# Learned estimates of DFT results (not simulated directly)

When YLu3Te6 (space group C2/m) (temperature: 300) is calculated with ML-r²SCAN, the lattice contribution to the thermal conductivity at room temperature (directional average, single isotope per element, r2SCAN + BTE) is 2.8 W/m-K.
We ran ML-r²SCAN on TaAsO₄ (space group Cc, monoclinic) (temperature: 300) and found that its lattice contribution to the thermal conductivity at room temperature (directional average, single isotope per element, r2SCAN + BTE) is 4 W/m-K.
We ran ML-r2SCAN+U on CrGaMnO₄ (space group Imma, orthorhombic) (temp. 300 K) and found that its phonon thermal conductivity of the isotopically pure crystal is 27 W/m-K.
We ran ML-r2SCAN+rVV10 on AgDySe₂ (space group I4₁md, tetragonal) (temp. 300 K) and found that its phonon thermal conductivity of the isotopically pure crystal is 1.0 W/m-K.
We ran ML-r²SCAN on PrKO₂ (space group R3̄m, rhombohedral) (temp. 300 K) and found that its phonon thermal conductivity of the isotopically pure crystal is 6 W/m-K.
When Ac3LaHf2S10 (space group Pnma) is calculated with ML-r2SCAN+rVV10, the lattice contribution to the thermal conductivity at room temperature (directional average, single isotope per element, r2SCAN + BTE) is 1.8 W/m-K.
We ran ML-r2SCAN+rVV10 on Mg2Ga2Te5 (space group P-3m1) (at 300 K) and found that its phonon thermal conductivity of the isotopically pure crystal is 2.7 W/m-K.
We ran ML-r²SCAN on AlAuCs₂Se₄ (space group C2/c, monoclinic) (temperature: 300) and found that its lattice contribution to the thermal conductivity at room temperature (directional average, single isotope per element, r2SCAN + BTE) is 0.3 W/m-K.